A machine-learned model estimated all of the following values to approximate the stated functional; they are not calculations or measurements. Some random noise has been added.

According to surrogate r²SCAN, the dopant segregation energy (best interface site relative to the semiconductor interior, negative if the interface is preferred) for Co at an interstitial site in the interfacial region of VN/Si (111) (remark: an idealized interface) equals -0.7 eV.
For a system consisting of interstitial Ru next to interstitial Zn in diamond-cubic Ge (Fd-3m), the surrogate HSE06 binding energy (positive if they attract) (between neutral defects) is 1.3 eV.
The surrogate r²SCAN functional places the segregation energy (minimum dopant energy over interface sites minus its energy within the semiconductor) for interstitial Au located at the Ge (111)/TaSi2 boundary (remark: an idealized interface) at about -2.22 eV.
For a system consisting of tungsten substituting for aluminum adjacent to manganese at an interstitial site in rhombohedral perovskite lanthanum aluminate, the surrogate HSE06 E_bind (neutral defects, positive = bound) is 2.2 eV.
For reference, the surrogate r²SCAN energy of segregation (dopant at the optimal interface site minus dopant in the semiconductor) for Na at an interstitial site at the interface that Si3Ge (001) forms with Al0.5Ca0.5O0.91N0.23 (remark: an idealized interface; a learned potential made the glass) is -1.9 eV.
For reference, the surrogate HSE06 binding energy of the complex for neutral pair from neutral constituents (> 0 is attractive) for Zn_Si-Li_i in 4H-SiC is about 3.1 eV.
System: the Cr (110)/YAlO3 (001) interface after the addition of Cr at a coverage of 3/4 ML (remark: not checked against measurements); functional: surrogate r²SCAN; work of separation after relaxation: 1.9 J/m^2.
Method: surrogate HSE06; property: interstitial binding energy (relative to the existing neutral cluster and a distant neutral interstitial, positive if bound); structure: the complex formed when the Sc interstitial joins the Mg4V complex in diamond cubic Si (Fd-3m); value: about 2.5 eV.
Question: For Al3Sc (111) in contact with TiSi (001) across an interface containing 1.3e15 Ti atoms per square centimetre (remark: this method has passed no lab check, and failed one on pairs that react), what is the work of separation (relaxed separated slabs minus the joined interface, per unit area, with the impurity on its preferred side) in surrogate r²SCAN+rVV10? Answer: 3.3 J/m^2.
As for an interstitial Na atom where Er meets Si (111) (remark: an idealized interface), the segregation energy (energy change on moving the dopant from inside the semiconductor to its most stable interface site) with surrogate r²SCAN comes out at -1.7 eV.
Note that the surrogate r²SCAN relaxed film-substrate work of separation for the Bi (0001)/Mo-terminated SrMoO3 (001) stack with C at a dose of 7.3e14 cm^-2 between the layers (remark: not checked against measurements) is about 0.5 J/m^2.
